## TaCoAl in Imma
ML-r²SCAN results
ρ0 × λ: 15.1 ×10⁻¹⁶ Ω m²

## tetragonal Mg2ZrRh3 in #123
ML-r²SCAN results
ρ0 × λ: 16.2 ×10⁻¹⁶ Ω m²

## orthorhombic Pd5Al in #65
ML-r²SCAN results
ρ0 × λ: 10.3 ×10⁻¹⁶ Ω m²

## rhombohedral Zr2V3Fe4Ge3B6 in #166
ML-r²SCAN results
ρ0 × λ: 30.0 ×10⁻¹⁶ Ω m²

## tetragonal SrCu4Ag3 in #123
ML-r²SCAN results
ρ0 × λ: 13.3 ×10⁻¹⁶ Ω m²

## Hf6ZrSiN2 in Cmcm
ML-r²SCAN results
ρ0 × λ: 21.6 ×10⁻¹⁶ Ω m²

## tetragonal La3SPd in #139
ML-r²SCAN results
ρ0 × λ: 22.8 ×10⁻¹⁶ Ω m²

## trigonal Ga2W3Mn4 in #164
ML-r²SCAN results
ρ0 × λ: 24.1 ×10⁻¹⁶ Ω m²

## orthorhombic Sc5As4Se in #63
ML-r²SCAN results
ρ0 × λ: 29.1 ×10⁻¹⁶ Ω m²

## orthorhombic MoRuRhIr in #47
ML-r²SCAN results
ρ0 × λ: 8.3 ×10⁻¹⁶ Ω m²

## monoclinic La8Fe2C in #12
ML-r²SCAN results
ρ0 × λ: 40.9 ×10⁻¹⁶ Ω m²

## rhombohedral Ca2PdGa in #160
ML-r²SCAN+rVV10 results
ρ0 × λ: 14.4 ×10⁻¹⁶ Ω m²

## orthorhombic Nb2Rh5Ir in #38
ML-r²SCAN results
ρ0 × λ: 11.0 ×10⁻¹⁶ Ω m²

## tetragonal VFe4Zn3 in #123
ML-r²SCAN results
ρ0 × λ: 16.4 ×10⁻¹⁶ Ω m²

## orthorhombic Rh5Si6 in #71
ML-r²SCAN results
ρ0 × λ: 20.2 ×10⁻¹⁶ Ω m²

## tetragonal BaAgSb2 in #129
ML-r²SCAN results
ρ0 × λ: 18.5 ×10⁻¹⁶ Ω m²

## monoclinic Mo3GaAl3Ge2 in #5
ML-r²SCAN results
ρ0 × λ: 25.2 ×10⁻¹⁶ Ω m²

## Y3Os4Si12 in Cmce
ML-r²SCAN results
ρ0 × λ: 54.6 ×10⁻¹⁶ Ω m²

## tetragonal Pu5Ti2Ga7Co6Ir4 in #123
ML-r²SCAN results
ρ0 × λ: 38.1 ×10⁻¹⁶ Ω m²

## monoclinic Cu6Ca2Sn in #12
ML-r²SCAN results
ρ0 × λ: 16.5 ×10⁻¹⁶ Ω m²

## orthorhombic Ta4W3Ru in #47
ML-r²SCAN results
ρ0 × λ: 11.7 ×10⁻¹⁶ Ω m²

## MgAgCuGa2 in Cmcm
ML-r²SCAN results
ρ0 × λ: 11.4 ×10⁻¹⁶ Ω m²

## tetragonal ZrFeCu4 in #123
ML-r²SCAN results
ρ0 × λ: 17.1 ×10⁻¹⁶ Ω m²

## Li2Ti12VS20 in P21/m
ML-r²SCAN results
ρ0 × λ: 51.3 ×10⁻¹⁶ Ω m²